{"compound": "AlGaS3", "space_group": "Pnma", "method": "ML-r2SCAN+D4", "r2SCAN-BTE orientationally averaged lattice thermal conductivity at room temperature in the isotopically pure limit [W/(m K)]": 9.6}
{"compound": "RaTcO3", "space_group": "R-3m", "system": "at 300 K", "method": "ML-r2SCAN", "isotopically pure κ_ph [W/(m K)]": 5.1}
{"compound": "Au2S5Sr2Th", "space_group": "C2/m", "method": "ML-r2SCAN+rVV10", "r2SCAN-BTE orientationally averaged lattice thermal conductivity at room temperature in the isotopically pure limit [W/(m K)]": 1.13}
{"compound": "Cr5Cu3O24SiSn6", "space_group": "P1", "system": "at T = 300 K", "method": "ML-r2SCAN+U", "isotopically pure κ_ph [W/(m K)]": 5.9}
{"compound": "AuCaGaO4", "space_group": "Pnna", "system": "at T = 300 K", "method": "ML-r2SCAN", "isotopically pure κ_ph [W/(m K)]": 7.9}
{"compound": "Cr2GaInN4", "space_group": "R-3m", "system": "at T = 300 K", "method": "ML-r2SCAN", "isotopically pure κ_ph [W/(m K)]": 22.8}
{"compound": "Ca2Mg3In12Sn2Te3P16", "space_group": "P3m1", "system": "at 300 K", "method": "ML-r2SCAN+rVV10", "isotopically pure κ_ph [W/(m K)]": 7.0}
{"compound": "InB6SbP", "space_group": "F-43m", "system": "at 300 K", "method": "ML-r2SCAN+rVV10", "isotopically pure κ_ph [W/(m K)]": 26.2}
{"compound": "Mn3O8Pt2", "space_group": "C2/m", "system": "at T = 300 K", "method": "ML-r2SCAN+U", "isotopically pure κ_ph [W/(m K)]": 19.0}
{"compound": "CaK4P14", "space_group": "P1", "system": "at T = 300 K", "method": "ML-r2SCAN", "isotopically pure κ_ph [W/(m K)]": 0.317}
{"compound": "As4BiGe3S10Se4", "space_group": "P21/c", "system": "at T = 300 K", "method": "ML-r2SCAN+rVV10", "isotopically pure κ_ph [W/(m K)]": 0.74}
{"compound": "Bi3Hf3Li2S12Tl", "space_group": "P21", "method": "ML-r2SCAN+rVV10", "r2SCAN-BTE orientationally averaged lattice thermal conductivity at room temperature in the isotopically pure limit [W/(m K)]": 0.79}
{"compound": "CuLuS3Sr", "space_group": "Cmcm", "system": "temperature: 300", "method": "ML-r2SCAN", "r2SCAN-BTE orientationally averaged lattice thermal conductivity at room temperature in the isotopically pure limit [W/(m K)]": 2.48}
{"compound": "HgIn2Te4", "space_group": "P21212", "method": "ML-r2SCAN+rVV10", "r2SCAN-BTE orientationally averaged lattice thermal conductivity at room temperature in the isotopically pure limit [W/(m K)]": 0.96}
{"compound": "F9InTa2", "space_group": "P321", "method": "ML-r2SCAN", "r2SCAN-BTE orientationally averaged lattice thermal conductivity at room temperature in the isotopically pure limit [W/(m K)]": 0.48}
{"compound": "AgMg4O16Ti5", "space_group": "P1", "system": "at T = 300 K", "method": "ML-r2SCAN", "isotopically pure κ_ph [W/(m K)]": 4.9}
{"compound": "ZnInSbTe", "space_group": "R3m", "method": "ML-r2SCAN+rVV10", "r2SCAN-BTE orientationally averaged lattice thermal conductivity at room temperature in the isotopically pure limit [W/(m K)]": 7.8}
{"compound": "Zn2TeO4(RuO3)", "space_group": "P21", "method": "ML-r2SCAN", "r2SCAN-BTE orientationally averaged lattice thermal conductivity at room temperature in the isotopically pure limit [W/(m K)]": 3.24}
{"compound": "AsBe2P3Si2", "space_group": "C2", "method": "ML-r2SCAN", "r2SCAN-BTE orientationally averaged lattice thermal conductivity at room temperature in the isotopically pure limit [W/(m K)]": 90}
{"compound": "Ti2SnO6", "space_group": "P321", "system": "at 300 K", "method": "ML-r2SCAN", "isotopically pure κ_ph [W/(m K)]": 5.6}
{"compound": "F4NiPb", "space_group": "P-1", "system": "at T = 300 K", "method": "ML-r2SCAN+U", "isotopically pure κ_ph [W/(m K)]": 1.25}
{"compound": "BeBr2CdI2", "space_group": "I41cd", "system": "temperature: 300", "method": "ML-r2SCAN+rVV10", "r2SCAN-BTE orientationally averaged lattice thermal conductivity at room temperature in the isotopically pure limit [W/(m K)]": 0.36}
{"compound": "AgInS4Sr2", "space_group": "P21/c", "system": "at T = 300 K", "method": "ML-r2SCAN+rVV10", "isotopically pure κ_ph [W/(m K)]": 0.71}
{"compound": "BrH2O2Tm", "space_group": "Pnma", "system": "at T = 300 K", "method": "ML-r2SCAN+rVV10", "isotopically pure κ_ph [W/(m K)]": 4.4}